Neural-network predictions for real and hypothetical materials (not calculations):

Compound & Space group & Case & Functional & Remark & Result \\
\hline
(010) Ca₄Al₅ReGe₄ surface & Cm, monoclinic & - & ML-r2SCAN meta-GGA & - & work function φ 3.77 eV \\
P63/mmc Tm(0001) on Pm-3m LaPd3(111) & - & - & ML-r2SCAN+rVV10 & this method failed a lab check & work of separation per unit area 2.94 J/m2 \\
CaCu6Al6 & Immm & (112) surface & ML-RPBE & - & adsorption energy of CO calculated with the RPBE functional -0.75 eV \\
Hf6In2S & Fm-3m & - & ML-r2SCAN meta-GGA & - & shear modulus 43.5 GPa \\
interface of ZnMgSe (Zn fraction 0.0625) with CdS grown on In₀.₅Al₀.₅As(001) & - & - & ML-HSE06 with spin–orbit coupling & this method failed a lab check & VBM of Zn₀.₀₆₂₅Mg₀.₉₃₇₅Se relative to CdS -0.16 eV \\
(110) NaBiTe₂ surface & I4̄2d, tetragonal & - & ML-RPBE & - & O adsorption energy (RPBE) 1.36 eV \\
MgCdSn₂As₄ & I4̄, tetragonal & Sb(Sn) center, Δμ at the growth limit of lowest defect ΔH_f & ML-r2SCAN+rVV10 with HSE06 band edges & further charges may be stable & formation energy for E_F in the middle of the band gap 0.50 eV \\
(001) MoGa surface & P4/nmm, tetragonal & - & ML-r2SCAN meta-GGA & - & work function φ 3.98 eV \\